Estimates, from a fitted model

The room-temperature ML-estimated band gap for CaSnS3 is approximately 1.59 eV.
ML-estimated thermal conductivity κ [LiGd(WO4)2] = 4.35 W/(m K)